Estimates for ideal, clean interfaces

| Formula | Theory | Remark | Work of separation [J/m²] |
|---|---|---|---|
| Cmc21 MoP2(021) on P-421m BaTe3(100) | ML-estimated r²SCAN+rVV10 | this method failed a lab check: work of separation | 1.24 |
| Fm-3m VN(100) on I4/mmm Y2BiO2(001) | ML-estimated r²SCAN+rVV10 | - | 2.05 |
| Ti(0001) on BeAl2O4(100) (olivine structure) | ML-estimated r²SCAN+rVV10 | this method failed a lab check: a work of adhesion's change between two substrates | 2.39 |
| film of TiAl3-type NbGa3(112) on cubic LaN(100) | ML-estimated r²SCAN+rVV10 | this method failed a lab check: work of separation | 1.87 |
| film of cubic Fe4N(110) on rhombohedral perovskite CsGeI3(11-20) | ML-estimated r²SCAN+rVV10 | this method failed a lab check: work of separation | 1.02 |
| film of trigonal Si3N4(10-10) on monoclinic Sr2B2O5(001) | ML-estimated r²SCAN+rVV10 | - | 2.35 |
| C2/m TaTe2(20-1) on Fm-3m Cs2TeBr6(111) | ML-estimated r²SCAN+rVV10 | this method failed a lab check: work of separation | 0.24 |
| film of cubic MgPd(111) on hexagonal Re(10-10) | ML-estimated r²SCAN+rVV10 | - | 3.32 |
| film of trigonal Sb2Te(0001) on rhombohedral Ca2AsI(0001) | ML-estimated r²SCAN+rVV10 | this method failed a lab check: work of separation | 0.18 |
| Cu(111)/anatase-structured TiO2(101) interface | ML-estimated r²SCAN+rVV10 | this method failed a lab check: a work of adhesion's change between two substrates | 0.74 |
| film of cubic Bi2Sn2O7(110) on orthorhombic CaTiO3(100) | ML-estimated r²SCAN+rVV10 | - | 0.93 |
| film of C49 ZrSi2(001) on TaN(10-11) (P-62m) | ML-estimated r²SCAN+rVV10 | - | 2.84 |
| Pm-3m ScPt3(100) on Fdd2 Sr3P4(100) | ML-estimated r²SCAN+rVV10 | this method failed a lab check: work of separation | 3.43 |
| film of tetragonal Y2BiO2(101) on cubic Fe(111) | ML-estimated r²SCAN+rVV10 | - | 1.79 |
| Pd(111)/CaWO4(112) interface | ML-estimated r²SCAN+rVV10 | this method failed a lab check: a work of adhesion's change between two substrates | 0.8 |
| film of cubic Na2Se(111) on tetragonal BiOI(001) | ML-estimated r²SCAN+rVV10 | - | 0.25 |
| film of bct In(101) on trigonal BaMg2P2(0001) | ML-estimated r²SCAN+rVV10 | this method failed a lab check: work of separation | 0.79 |
| Fmmm Cs2P3(111) on Fd-3m C(111) | ML-estimated r²SCAN+rVV10 | - | 0.84 |
| film of cubic ZrB12(110) on MoSi2-type OsAl2(101) | ML-estimated r²SCAN+rVV10 | this method failed a lab check: work of separation | 3.69 |
| film of A15 Nb3Te(110) on cubic FeRh(111) | ML-estimated r²SCAN+rVV10 | - | 4.73 |
| Im-3m Nb(110) on Pnnm CaCl2(110) | ML-estimated r²SCAN+rVV10 | this method failed a lab check: work of separation | 0.68 |
| film of orthorhombic YSi(111) on face-centered cubic Pt(110) | ML-estimated r²SCAN+rVV10 | - | 4.42 |
| P6/mmm AlB2(0001) on Pnma SrCO3(001) | ML-estimated r²SCAN+rVV10 | this method failed a lab check: work of separation | 0.44 |
| film of rhombohedral PdCoO2(0001) on tetragonal MnAl(001) | ML-estimated r²SCAN+rVV10 | - | 5.14 |
| P63/mmc Ti(0001) on Fm-3m KF(100) | ML-estimated r²SCAN+rVV10 | this method failed a lab check: work of separation | 0.66 |
| film of orthorhombic Ta5B6(010) on tetragonal PtS(110) | ML-estimated r²SCAN+rVV10 | this method failed a lab check: work of separation | 2.67 |
| film of cubic ZrRh3(110) on cubic SrN2O6(110) | ML-estimated r²SCAN+rVV10 | this method failed a lab check: work of separation | 2.14 |
| Pm-3m Ni3Si(100) on I4/mmm In(001) | ML-estimated r²SCAN+rVV10 | - | 3.33 |
| Cmcm Gd3NbO7(010) on I41/a SrMoO4(001) | ML-estimated r²SCAN+rVV10 | - | 1.05 |
| film of face-centered cubic Pt(100) on orthorhombic Ru4Si3(001) | ML-estimated r²SCAN+rVV10 | - | 4.38 |
| film of hexagonal PtSb(10-10) on tetragonal Ba2ZnN2(001) | ML-estimated r²SCAN+rVV10 | this method failed a lab check: work of separation | 1.16 |
| film of pyrochlore Bi2Ru2O7(100) on cubic CoSi(100) | ML-estimated r²SCAN+rVV10 | - | 1.93 |